All values below are estimates from a machine-learned model of what the named method would give, not calculations or measurements. Some random noise has been added.

Using ML-estimated r2SCAN, we find that the segregation energy (energy change on moving the dopant from inside the semiconductor to its most stable interface site) for the Pd interstitial at the interface between Mo3Ga and Si(111) (remark: an idealized interface) is about -1.91 eV.
The interface segregation energy (referenced to the dopant inside the semiconductor, negative if the best interface site attracts it) that ML-estimated r2SCAN assigns to the Al_i defect sitting between the NbO film and the Si(111) surface (remark: an idealized interface) is about -2.9 eV.
For the Ti interstitial at the junction of Cr and SiGe(110) (remark: an idealized interface), the ML-estimated r2SCAN solute segregation energy (energy with the dopant at its preferred interface site less that with it in the semiconductor) is -2.3 eV.
Density functional theory with ML-estimated r2SCAN puts the energy of segregation (dopant at the optimal interface site minus dopant in the semiconductor) for an extra Pt atom between lattice sites at the junction of Ir2Si and Ge(001) (remark: an idealized interface) at -1.9 eV.
In this work, the interfacial segregation energy for an extra Nb atom between lattice sites at the interface that Si(111) forms with Sb (arsenic type) (remark: an idealized interface) at the ML-estimated r2SCAN level is -1.0 eV.
In this work, the bulk-to-interface transfer energy (dopant energy at the best interface site minus that in the semiconductor) for Zr5Ge3 on Ge(111) with the Ag_i defect at the interface (remark: an idealized interface) at the ML-estimated r2SCAN level is about -1.8 eV.
What does ML-estimated r2SCAN give for the bulk-to-interface segregation energy of an interface between HfOs (relaxed from COD 1523505) and Si(110) containing an interstitial Li atom (remark: an idealized interface)? -0.86 eV.
ML-estimated r2SCAN | an interface between Zr5Ge3 and Si(001) containing a single Be atom replacing Si (remark: an idealized interface) | dopant segregation energy (best interface site relative to the semiconductor interior, negative if the interface is preferred) | about -2.2 eV
Next is substitutional Sb at the interface that Si(001) forms with amorphous Al2Ti2O7 (remark: an idealized interface; a learned potential made the glass), where ML-estimated r2SCAN puts the minimum segregation energy (interface minus semiconductor interior, at the most favourable site) at -0.36 eV.
The segregation energy per atom (most stable interface position minus a position inside the semiconductor) obtained with ML-estimated r2SCAN for interstitial H at the interface of Si(110) with an overlayer of TaV2 (remark: an idealized interface) is -1.37 eV.
Our ML-estimated r2SCAN estimate of the dopant segregation energy (best interface site relative to the semiconductor interior, negative if the interface is preferred) for C at a site normally held by Si at the boundary between Si(110) and a film of YZn (remark: an idealized interface) is -1.52 eV.
What does ML-estimated r2SCAN give for the segregation energy (minimum dopant energy over interface sites minus its energy within the semiconductor) of interstitial O at the boundary between Ge(111) and a film of Cr (remark: an idealized interface)? -1.1 eV.
The ML-estimated r2SCAN result for the segregation energy (final minus initial energy as the dopant leaves the semiconductor interior for the best interface site) of Co (hcp) on Si(001) with a substitutional Ga atom at the interface (remark: an idealized interface) is -1.0 eV.
We consider C substituting for Si at the junction of Li and Si(001) (remark: an idealized interface), for which the ML-estimated r2SCAN segregation energy is about -1.3 eV.
The dopant segregation energy that ML-estimated r2SCAN assigns to the TiB2/Si(111) heterointerface hosting an extra Au atom between lattice sites (remark: an idealized interface) is -2.04 eV.
Here the bulk-to-interface transfer energy (dopant energy at the best interface site minus that in the semiconductor) for an extra Ti atom between lattice sites at the interface that Si(001) forms with Ta2Si (remark: an idealized interface) is given by ML-estimated r2SCAN as -1.63 eV.
